Provenance: each value below was estimated by a machine-learned model emulating the named method, and none was calculated or measured. Some random noise has been added.

System: the first-neighbour pair formed by a single C interstitial and a single Fe interstitial in GaAs (remark: all defects neutral); functional: ML-HSE06; defect-defect binding energy: 2.6 eV.
ML-r2SCAN puts the energy of segregation (dopant at the optimal interface site minus dopant in the semiconductor) for one Ru atom in an interstitial position placed at the Ta5Si3-on-Si(111) interface (remark: an idealized interface) at -2.29 eV.
At the ML-HSE06 level, the binding energy (separated minus paired, all defects neutral) for a complex of one P atom in place of a host W atom and the Cd-on-W substitution at nearest-neighbour separation in monolayer WS2 is 1.5 eV.
The pair binding strength (energy by which the neutral pair lies below its separate neutral constituents) for substitutional C and the Pd-on-Si substitution side by side in silicon, according to ML-HSE06, is 0.5 eV.
The ML-HSE06 result for the neutral complex binding energy of the nearest-neighbour configuration of interstitial C and one F atom in place of a host Si atom in SiGe, ordered as zinc blende (the real alloy is random) is about 2.2 eV.
System: a layer of Mo(110) on a substrate of C-ended W2C(110) (ζ-Fe2N structure) with H at a coverage of 1/4 ML sandwiched between them (remark: not checked against measurements); functional: ML-r2SCAN; work of separation (relaxed separated slabs minus the joined interface, per unit area, with the impurity on its preferred side): 3.15 J/m².
